Surrogate-model predictions

VTc (110) (Pm$\bar{3}$m) grown on Nb$_{3}$B$_{4}$ (001) (Immm) was studied in estimated r²SCAN+rVV10, where its interfacial work of separation equals 4.7 J m-2.
Hf$_{3}$AlN (001) (Cmcm) grown on ScRh$_{3}$ (100) (Pm$\bar{3}$m) was studied in estimated r²SCAN+rVV10, where its interfacial work of separation equals 5.6 J m-2.
Within estimated r²SCAN+rVV10, the Cr (110)–ScB$_{2}$ (10$\bar{1}$1) interface (remark: this method has passed no lab check, and failed one on pairs that react) is found to have an interfacial work of separation of 3.7 J m-2.
YP (100) (Fm$\bar{3}$m) grown on NdCd (110) (Pm$\bar{3}$m) was studied in estimated r²SCAN+rVV10, where its interfacial work of separation equals 1.4 J m-2.
ZnGeN$_{2}$ (010) (Pna2$_{1}$) grown on CaMnO$_{3}$ (010) (Pnma) was studied in estimated r²SCAN+rVV10, where its interfacial work of separation equals 2.9 J m-2.
Within estimated r²SCAN+rVV10, Mo (111) (Im$\bar{3}$m) grown on Zr$_{5}$Te$_{4}$ (110) (I4/m) is found to have an interfacial work of separation of 2.1 J m-2.
Within estimated r²SCAN+rVV10, TaN (100) (Fm$\bar{3}$m) grown on Zn$_{3}$Mo$_{2}$O$_{9}$ (101) (P2$_{1}$/m) (remark: this method failed a lab check: work of separation) is found to have an interfacial work of separation of 1.5 J m-2.
Within estimated r²SCAN+rVV10, AlAs (111)B (F$\bar{4}$3m) grown on CaZn$_{2}$P$_{2}$ (0001) (P$\bar{3}$m1) is found to have an interfacial work of separation of 1.4 J m-2.
Im-3m Li(100) on Pm-3m Ti3AlN(111) was studied in estimated r²SCAN+rVV10, where its interfacial work of separation equals 1.9 J m-2.
TiN(001) on NbB(111) (CrB structure) was studied in estimated r²SCAN+rVV10 (remark: this method has passed no lab check, and failed one on pairs that react), where its interfacial work of separation equals 2.5 J m-2.
Pmn21 WTe2(001) on P63/mmc Ho(0001) was studied in estimated r²SCAN+rVV10, where its interfacial work of separation equals 1.8 J m-2.
Fd-3m Bi2Ru2O7(111) on Fm-3m PbSe(111) was studied in estimated r²SCAN+rVV10 (remark: this method failed a lab check: work of separation), where its interfacial work of separation equals 0.6 J m-2.
Fd-3m HfW2(110) on Pm-3m LaZn(110) was studied in estimated r²SCAN+rVV10, where its interfacial work of separation equals 3.5 J m-2.
Within estimated r²SCAN+rVV10, Zr$_{5}$Te$_{4}$ (110) (I4/m) grown on Pd$_{2}$B (101) (Pnnm) is found to have an interfacial work of separation of 1.9 J m-2.
LuIr$_{2}$ (100) (Fd$\bar{3}$m) grown on TaN (10$\bar{1}$1) (P$\bar{6}$m2) was studied in estimated r²SCAN+rVV10, where its interfacial work of separation equals 4 J m-2.
Within estimated r²SCAN+rVV10, Na$_{2}$PtO$_{2}$ (011) (Immm) grown on NdBO$_{3}$ (100) (Pnma) is found to have an interfacial work of separation of 0.7 J m-2.